Machine-learning estimates, not calculations

surrogate HSE06 predicts that an iron dopant on an aluminum site complexed with a fluorine dopant on an oxygen site (FeAl–FO) in alpha-Al2O3 has a complex binding energy for E_F = E_v + E_g/2 (positive if bound) of 0.65 eV.
surrogate HSE06 gives Ag on Zn's site next to interstitial Ni in zinc-blende ZnS (space group F-43m) a complex binding energy for Ag_{Zn}⁻ + Ni_{i}²⁺ -> (Ag_{Zn}-Ni_{i})⁺ (positive if bound) of 1.21 eV.
ML-HSE06 gives chlorine in an interstitial position complexed with substitutional bismuth (Cl_{i}–Bi_{Si}) in Si a complex binding energy for Bi_{Si}⁺ + Cl_{i}⁺ -> (Bi_{Si}-Cl_{i})²⁺ (positive if bound) of -0.37 eV.
ML-HSE06 predicts that N on O's site next to interstitial Fe in HfO2 (space group Pca21) has a complex binding energy for N_{O}⁴⁺ + Fe_{i}³⁺ -> (N_{O}-Fe_{i})⁷⁺ (positive if bound) of -1.34 eV.
ML-estimated HSE06 gives S on O's site next to Zn on Si's site in alpha-quartz SiO2 (space group P3221) a complex binding energy for S_{O}⁰ + Zn_{Si}²⁻ -> (S_{O}-Zn_{Si})²⁻ (positive if bound) of 0.81 eV.
ML-HSE06 predicts that vanadium (V, which isn't a vacancy) on C's site next to interstitial C in 3C-SiC (space group F-43m) has a complex binding energy for vanadium_{C}⁺ + C_{i}²⁺ -> (vanadium_{C}-C_{i})³⁺ (positive if bound) of 0.39 eV.
ML-HSE06 gives a silicon dopant on a boron site complexed with an arsenic dopant on a nitrogen site (SiB–AsN) in c-BN a complex binding energy for As_{N}⁰ + Si_{B}⁺ -> (As_{N}-Si_{B})⁺ (positive if bound) of -0.5 eV.
surrogate HSE06 gives a sodium dopant on a hafnium site complexed with a fluorine dopant on an oxygen site (NaHf–FO) in monoclinic ordered Hf0.5Zr0.5O2 (space group No. 7) (long-range-ordered alloy) a complex binding energy for F_{O}⁺ + Na_{Hf}³⁻ -> (F_{O}-Na_{Hf})²⁻ (positive if bound) of 1.12 eV.
surrogate HSE06 predicts that a magnesium dopant on a zirconium site complexed with a calcium dopant on a zirconium site (MgZr–CaZr) in m-O2Zr has a complex binding energy for Ca_{Zr}²⁻ + Mg_{Zr}²⁻ -> (Ca_{Zr}-Mg_{Zr})⁴⁻ (positive if bound) of -0.58 eV.
estimated HSE06 predicts that a silicon dopant on an indium site complexed with a carbon dopant on an indium site (SiIn–CIn) in cubic In2O3 has a complex binding energy for C_{In}²⁺ + Si_{In}⁺ -> (C_{In}-Si_{In})³⁺ (positive if bound) of 0.82 eV.
ML-HSE06 predicts that an oxygen monovacancy complexed with a tin dopant on a titanium site (VO–SnTi) in rutile O2Ti has a complex binding energy for E_F = E_v + E_g/2 (positive if bound) of 0.02 eV.
ML-predicted HSE06 gives an iodine dopant on an oxygen site complexed with an aluminum dopant on an yttrium site (IO–AlY) in cubic O3Y2 (space group No. 206) a complex binding energy for Al_{Y}⁺ + I_{O}²⁺ -> (Al_{Y}-I_{O})³⁺ (positive if bound) of 1.45 eV.
ML-HSE06 predicts that an yttrium dopant on a zinc site complexed with an arsenic dopant on a zinc site (YZn–AsZn) in SeZn has a complex binding energy for As_{Zn}⁺ + Y_{Zn}⁺ -> (As_{Zn}-Y_{Zn})²⁺ (positive if bound) of -0.12 eV.
estimated HSE06 gives substitutional chlorine complexed with substitutional arsenic (ClGe–AsGe) in Ge a complex binding energy for E_F = E_v + E_g/2 (positive if bound) of 0.89 eV.
surrogate HSE06 predicts that an antimony dopant on a zinc site complexed with a fluorine dopant on an oxygen site (SbZn–FO) in OZn has a complex binding energy for F_{O}⁺ + Sb_{Zn}⁺ + e⁻ -> (F_{O}-Sb_{Zn})⁺ (positive if bound) of 0.19 eV.
ML-HSE06 predicts that a gallium monovacancy complexed with a silver dopant on a gallium site (VGa–AgGa) in monoclinic Ga2O3 has a complex binding energy for neutral defects (positive if bound) of 1.55 eV.
ML-estimated HSE06 gives cobalt in an interstitial position complexed with a tin dopant on a cadmium site (Co_{i}–Sn_{Cd}) in CdTe a complex binding energy for neutral defects (positive if bound) of 0.31 eV.
surrogate HSE06 predicts that carbon in an interstitial position complexed with a magnesium dopant on a silicon site (C_{i}–Mg_{Si}) in beta-N4Si3 has a complex binding energy for n-type limit, E_F = E_c (positive if bound) of -1.55 eV.
ML-estimated HSE06 predicts that nickel in an interstitial position complexed with lithium in an interstitial position (Ni_{i}–Li_{i}) in tungstenite (S2W) (space group No. 194) has a complex binding energy for n-type limit, E_F = E_c (positive if bound) of 0.02 eV.
ML-HSE06 predicts that As on Ga's site next to La on Ga's site in zinc-blende GaAs (space group F-43m) has a complex binding energy for As_{Ga}⁺ + La_{Ga}⁰ -> (As_{Ga}-La_{Ga})⁺ (positive if bound) of 0.17 eV.
estimated HSE06 predicts that chlorine in an interstitial position complexed with a tin dopant on an aluminum site (Cl_{i}–Sn_{Al}) in AlN has a complex binding energy for Sn_{Al}⁺ + Cl_{i}⁻ -> (Sn_{Al}-Cl_{i})⁰ (positive if bound) of 0.94 eV.
ML-estimated HSE06 predicts that nickel in an interstitial position complexed with a zinc dopant on a silicon site (Ni_{i}–Zn_{Si}) in sinoite (N2OSi2) has a complex binding energy for Zn_{Si}²⁻ + Ni_{i}⁰ -> (Zn_{Si}-Ni_{i})²⁻ (positive if bound) of 0.48 eV.
ML-HSE06 gives a tin monovacancy complexed with a manganese dopant on a tin site (VSn–MnSn) in rutile O2Sn a complex binding energy for Mn_{Sn}²⁺ + V_{Sn}⁰ -> (Mn_{Sn}-V_{Sn})²⁺ (positive if bound) of 1.56 eV.
estimated HSE06 predicts that a nitrogen monovacancy complexed with an indium dopant on a gallium site (VN–InGa) in GaN has a complex binding energy for In_{Ga}⁰ + V_{N}⁻ -> (In_{Ga}-V_{N})⁻ (positive if bound) of 0.75 eV.